Estimated by a model fitted to DFT

MoGe2(101) (Pnma)/TiAl3(101) (I4/mmm) / surrogate r²SCAN+rVV10 / separation work: 3 J m⁻²
Cu(100) (Fm-3m)/NaInSe2(10-14) (R-3m) / surrogate r²SCAN+rVV10 (remark: this method failed a lab check: work of separation) / separation work: 1.2 J m⁻²
In(110) (I4/mmm)/VH2(110) (Fm-3m) / surrogate r²SCAN+rVV10 / separation work: 1.5 J m⁻²
IrGe(001) (Pnma)/MgO(100) (Fm-3m) / surrogate r²SCAN+rVV10 (remark: this method failed a lab check: work of separation) / separation work: 0.9 J m⁻²
Zr3AlN(010) (Cmcm)/MoSi2(001) (I4/mmm) / surrogate r²SCAN+rVV10 / separation work: 4.2 J m⁻²
CrN(100) (Fm-3m)/CdS(110) (F-43m) / surrogate r²SCAN+rVV10 / separation work: 0.7 J m⁻²
TaNi2(110) (I4/mmm)/Nb3B2(100) (P4/mbm) / surrogate r²SCAN+rVV10 / separation work: 5 J m⁻²
SnSe2(0001) (P-3m1)/Cu3PSe4(010) (Pmn21) / surrogate r²SCAN+rVV10 / separation work: 0.3 J m⁻²
Nb2GaC(0001) (P63/mmc)/NbTe4(111) (P4/mcc) / surrogate r²SCAN+rVV10 / separation work: 3 J m⁻²
SrPd2(100) (Fd-3m)/SrGa4(112) (I4/mmm) / surrogate r²SCAN+rVV10 / separation work: 2.1 J m⁻²
YbIn(100) (Pm-3m)/Al(111) (Fm-3m) / surrogate r²SCAN+rVV10 / separation work: 1.9 J m⁻²
Ho(0001) (P63/mmc)/Ti2AlC(0001) (P63/mmc) / surrogate r²SCAN+rVV10 / separation work: 3.1 J m⁻²
Cu3Au(111) on W5Si3(101) (W5Si3 structure) / surrogate r²SCAN+rVV10 (remark: this method has passed no lab check, and failed one on pairs that react) / ideal work of separation (W_sep): 3.4 J m⁻²
TiAl3(101) (I4/mmm)/PbS(111) (Fm-3m) / surrogate r²SCAN+rVV10 (remark: this method failed a lab check: work of separation) / separation work: 1.4 J m⁻²
Fm-3m TbAs(100) on Ccce AuSn4(010) / surrogate r²SCAN+rVV10 / separation work: 0.8 J m⁻²
Ca2Ta2O7(100) (Fd-3m)/SrMoO4(001) (I41/a) / surrogate r²SCAN+rVV10 / separation work: 1.2 J m⁻²
PtSe2(0001) (P-3m1)/Ir(111) (Fm-3m) / surrogate r²SCAN+rVV10 / separation work: 1.7 J m⁻²
Rb2PbCl6(111) (Fm-3m)/Pd3P2S8(0001) (P-3m1) / surrogate r²SCAN+rVV10 / separation work: 0.1 J m⁻²
W2B(211) (I4/mcm)/BaSnO3(100) (Pm-3m) / surrogate r²SCAN+rVV10 (remark: this method failed a lab check: work of separation) / separation work: 2.6 J m⁻²
SmRh(100) (Pm-3m)/Al(100) (Fm-3m) / surrogate r²SCAN+rVV10 / separation work: 4.2 J m⁻²
V(110) (Im-3m)/YGe(010) (Cmcm) / surrogate r²SCAN+rVV10 / separation work: 3.5 J m⁻²
P4/mcc NbTe4(111) on P6322 Ni3N(0001) / surrogate r²SCAN+rVV10 / separation work: 2.4 J m⁻²
Ag(001) in contact with MgSiN2(100) / surrogate r²SCAN+rVV10 (remark: this method failed its lab check) / ideal work of separation (W_sep): 1.3 J m⁻²
YTaO4(001) (P2/c)/Cs2PbCl6(100) (Fm-3m) / surrogate r²SCAN+rVV10 / separation work: 0.4 J m⁻²
Nb(110) in contact with TaC(110) / surrogate r²SCAN+rVV10 (remark: this method has passed no lab check, and failed one on pairs that react) / ideal work of separation (W_sep): 5.3 J m⁻²
PtTe2(0001) (P-3m1)/PtS2(0001) (P-3m1) / surrogate r²SCAN+rVV10 (remark: this method failed a lab check: work of separation) / separation work: 0.3 J m⁻²
Au(111) (Fm-3m)/Y3TaO7(100) (C2221) / surrogate r²SCAN+rVV10 (remark: this method failed a lab check: work of separation) / separation work: 0.7 J m⁻²
La(001) in contact with HfN(001) / surrogate r²SCAN+rVV10 (remark: this method has passed no lab check, and failed one on pairs that react) / ideal work of separation (W_sep): 2 J m⁻²
Mg(0001) on LiAlO2(100) (γ-LiAlO2 structure) / surrogate r²SCAN+rVV10 (remark: this method failed a lab check: a work of adhesion's change between two substrates) / ideal work of separation (W_sep): 0.3 J m⁻²
PrAlO3(11-20) (R-3c)/K2Pt(110) (Fm-3m) / surrogate r²SCAN+rVV10 / separation work: 1.1 J m⁻²
Fe2O3(01-12) (R-3c)/SrCu2O2(100) (I41/amd) / surrogate r²SCAN+rVV10 / separation work: 1.7 J m⁻²
Pm-3m LiTl(110) on P63/mcm Hf5Ge3(10-10) / surrogate r²SCAN+rVV10 / separation work: 2.2 J m⁻²